Surrogate-model predictions

Q: What does ML-HSE06 give for the Be_Ga-Fe_Zn complex in InGaZnO4 (P2/m) (an ordered alloy) (remark: shallow levels aren't counted)?
A: The distance of the +1/0 level below the conduction band is 2.41 eV.

Q: What does ML-HSE06 give for a C_i interstitial beside Ba substituting for Hf in baddeleyite-type HfO2 (remark: shallow levels aren't counted)?
A: The ε(-3/-4) measured down from the conduction band edge is 1.42 eV.